Values estimated by a neural network for materials that may not exist (not first-principles results)

Compound, Space group, Theory, Interband ε2 (1.25 eV)
Pt2Cu5Ge, Pbam, ML-DFT (r2SCAN), 31.3
Al2Ni2Er, I4/mmm, ML-DFT (r2SCAN), 21.7
RhIn2Ge, Cmcm, ML-DFT (r2SCAN), 34.2
Sc2CoAuN, P4/mmm, ML-r2SCAN+rVV10, 17.8
Bi12Os4Sr, Im-3, ML-r2SCAN+rVV10, 20.3
MgZrZn2, I4/mmm, ML-DFT (r2SCAN), 22.6
GaCo10B3, Fm-3m, ML-DFT (r2SCAN), 36.9
Nb4LaAs, F-43m, ML-DFT (r2SCAN), 40.2
Bi3AsSe2, C2/c, ML-r2SCAN+rVV10, 27.0
Ir8Ru8Sc6Si7, Fm-3m, ML-DFT (r2SCAN), 21.6
AlAu2MgSr, I-4m2, ML-DFT (r2SCAN), 27.4
InPd2Mg, P42/mcm, ML-DFT (r2SCAN), 2.81
Ni3Co4Si, I4/mmm, ML-DFT (r2SCAN), 36.0
Pt2IrMo2AlBe2, P-4m2, ML-DFT (r2SCAN), 32.0
Rh5Nb4, I4/mmm, ML-DFT (r2SCAN), 45.3
ZnGa2BMo3Rh2, P-3m1, ML-DFT (r2SCAN), 31.4